Output of a DFT surrogate for known or invented materials (not first-principles results)

* ScRu on AlP(001): ML-r²SCAN with HSE06 band edges (remark: this method failed a lab check) electron barrier 0.41 eV
* Pd2Ga3Ge (P-4m2): ML-DFT-r2SCAN estimated band gap 0.00 eV
* Al3Sc(111)–MgGa2O4(001) interface: ML-r²SCAN+rVV10 (remark: this method failed a lab check) work of separation 0.97 J/m²
* SrBiO2Br (Cmcm), Se_Br: ML-DFT-HSE06 (remark: further charges may be stable) transition level above valence band (+1/0) 0.56 eV
* amorphous Al67Y20Hf13 oxide: ML-DFT-r2SCAN (remark: a learned potential made the glass) static dielectric constant 12.0
* ZrMo3Te4As4 (Cmmm): ML-r²SCAN+rVV10 (remark: without LO-TO splitting) highest zone-center phonon frequency 298 cm-1
* (001)-oriented BiInSe3 surface (Pnma), from the bulk band edges: ML-DFT-HSE06 ionization energy 6.07 eV
* V2CAs (P6_3/mmc), one arsenic and one vanadium atom with their lattice sites swapped, charge: 0: ML-DFT-r2SCAN energy to exchange two nearby atoms 6.51 eV